Estimates from a network trained on simulations for real and hypothetical materials (not simulated directly).

formula; space group; functional; estimated band gap Eg [eV]
trigonal Co2AuPtPdHf3Sb; P3m1, trigonal; ML-DFT (r2SCAN); 0.00